Machine-learning estimates, not calculations

Crystal & System & Method & Remark & Result \\
\hline
monoclinic HfO$_{2}$ & interstitial manganese adjacent to interstitial copper & surrogate HSE06 & shallow levels aren't counted & transition level above valence band (+5/+4) 1.49 eV \\
corundum (Al$_{2}$O$_{3}$) & interstitial beryllium adjacent to a hafnium substitutional on aluminum & ML-predicted HSE06 & shallow levels aren't counted & transition level above valence band (0/-1) 7.31 eV \\
4H-SiC & scandium substitutional on carbon adjacent to a nitrogen substitutional on carbon & ML-estimated HSE06 & shallow levels aren't counted & transition level above valence band (+2/+1) 0.77 eV \\